Q: What does ML-r2SCAN+U give for monoclinic La₃GdFe₄O₁₂ in C2?
A: The shear modulus is 79 GPa.

Task: estimate the ML-r²SCAN result for orthorhombic Ta₆Nb₅Ir in Immm.
Answer: shear modulus 62 GPa

Q: What does ML-r²SCAN give for tetragonal ZnWN₃ in I422?
A: The shear modulus is 41 GPa.

Q: What does ML-PBEsol give for tetragonal Ta₅Ga₂Sn in I4/mcm?
A: The shear modulus is 97 GPa.

Task: estimate the ML-r2SCAN+rVV10 result for cubic Cd₉Te₇Se₂ in F4̄3m.
Answer: shear modulus 13 GPa

Task: estimate the ML-r²SCAN result for LaBiCl6 in P-6.
Answer: shear modulus 12 GPa

Q: What does ML-r²SCAN give for cubic Ce₆Mg₂₃C in Fm3̄m?
A: The shear modulus is 24 GPa.

Q: What does ML-r²SCAN give for rhombohedral CaMgCdPtO₄ in R3̄m?
A: The shear modulus is 60 GPa.

Task: estimate the ML-r2SCAN+rVV10 result for orthorhombic Ca₃Y₅Se₈ in Ama2.
Answer: shear modulus 44 GPa

Task: estimate the ML-r²SCAN result for tetragonal SrAlVGa₂ in P4/nmm.
Answer: shear modulus 42 GPa

Q: What does ML-r2SCAN+rVV10 give for trigonal Rb₂KAs₂Cl₉ in P321?
A: The shear modulus is 8 GPa.

Task: estimate the ML-r²SCAN result for orthorhombic Sc₃CuS in Pnc2.
Answer: shear modulus 43 GPa